Estimated by a model fitted to DFT

Ti(10-11) (P63/mmc) on a HfSi(210) (Pnma) substrate was studied in surrogate r2SCAN+rVV10, where its W_sep equals 3.64 J/m2.
Within surrogate r2SCAN+rVV10, CoGa(110) (Pm-3m) on a BaZrO3(110) (Pm-3m) substrate (remark: this method failed a lab check: work of separation) is found to have a W_sep of 1.28 J/m2.
C2/m Nb6C5(021) on Im-3m Na(110) was studied in surrogate r2SCAN+rVV10, where its W_sep equals 1.32 J/m2.
Within surrogate r2SCAN+rVV10, Pnma SrCO3(101) on P-3m1 Ge2Sb2Te5(0001) is found to have a W_sep of 0.24 J/m2.
Within surrogate r2SCAN+rVV10, Ti5Si3(10-10) (P63/mcm) on an InGaSb2(100) (P-4m2) [zincblende (110)] substrate (remark: this method failed a lab check: work of separation) is found to have a W_sep of 2.3 J/m2.
I41/amd Sn(100) on Fm-3m AgCl(110) was studied in surrogate r2SCAN+rVV10 (remark: this method failed a lab check: work of separation), where its W_sep equals 0.79 J/m2.
Within surrogate r2SCAN+rVV10, Cmce CoGe2(201) on R-3m B13C2(01-12) is found to have a W_sep of 3.16 J/m2.
In2Ge2O7(110) (C2/m) on a Pr2O2S(01-11) (P-3m1) substrate was studied in surrogate r2SCAN+rVV10, where its W_sep equals 1.2 J/m2.
Within surrogate r2SCAN+rVV10, TaN(10-10) (P-62m) on an AlP(111)A (F-43m) substrate (remark: this method failed a lab check: work of separation) is found to have a W_sep of 2.66 J/m2.
Nb(100) (Im-3m) on a TaAs(101) (I41md) substrate was studied in surrogate r2SCAN+rVV10, where its W_sep equals 4.09 J/m2.
Within surrogate r2SCAN+rVV10, ZrSi2(001) (Cmcm) on a Rb2ZnCl4(001) (Pnma) substrate (remark: this method failed a lab check: work of separation) is found to have a W_sep of 0.48 J/m2.
Within surrogate r2SCAN+rVV10, SrSn(111) (Cmcm) on a BaSe(100) (Fm-3m) substrate (remark: this method failed a lab check: work of separation) is found to have a W_sep of 0.45 J/m2.
an Os(0001) coating on MoO3(100) (molybdite type) was studied in surrogate r2SCAN+rVV10 (remark: this method failed a lab check: a work of adhesion's change between two substrates), where its W_sep equals 1.2 J/m2.
Hf3AlN(001) (Cmcm) on a Mo5Si3(101) (I4/mcm) substrate was studied in surrogate r2SCAN+rVV10, where its W_sep equals 4.27 J/m2.
Within surrogate r2SCAN+rVV10, a Be(0001) coating on KMgF3(110) (cubic perovskite type) (remark: this method failed a lab check: a work of adhesion's change between two substrates) is found to have a W_sep of 0.55 J/m2.
Within surrogate r2SCAN+rVV10, PdGe(101) (Pnma) on a LaSeF(10-12) (P63/mmc) substrate (remark: this method failed a lab check: work of separation) is found to have a W_sep of 1.17 J/m2.
Within surrogate r2SCAN+rVV10, AgAlTe2(101) (I-42d) on a MgNb2O6(100) (Pbcn) substrate is found to have a W_sep of 0.63 J/m2.
Os(10-10) (P63/mmc) on an IrO2(100) (P42/mnm) substrate was studied in surrogate r2SCAN+rVV10, where its W_sep equals 3.46 J/m2.
Mo(111) (Im-3m) on a VTc(110) (Pm-3m) substrate was studied in surrogate r2SCAN+rVV10, where its W_sep equals 4.76 J/m2.
PdHg(101) (P4/mmm) on a PrB6(111) (Pm-3m) substrate was studied in surrogate r2SCAN+rVV10, where its W_sep equals 1.82 J/m2.
TaC(100) (Fm-3m) on a GaN(110) (F-43m) substrate was studied in surrogate r2SCAN+rVV10 (remark: this method failed a lab check: work of separation), where its W_sep equals 2.41 J/m2.
PbZrO3(100) (Pbam) on a GeTe(110) (Fm-3m) substrate was studied in surrogate r2SCAN+rVV10, where its W_sep equals 0.55 J/m2.
Within surrogate r2SCAN+rVV10, Mg2SiO4(101) (Pnma) on a CaF2(110) (Fm-3m) substrate is found to have a W_sep of 1.56 J/m2.
Pna21 CdP2(100) on Pnma GdAlO3(100) was studied in surrogate r2SCAN+rVV10, where its W_sep equals 0.92 J/m2.